Machine-learning estimates, not calculations

Within ML-HSE06, P substituting for O next to Sn on the Hf site in monoclinic HfO2 [P21/c] is found to have an association energy for P_O(-1) + Sn_Hf(-2) → P_O–Sn_Hf(-3) of 0.04 eV.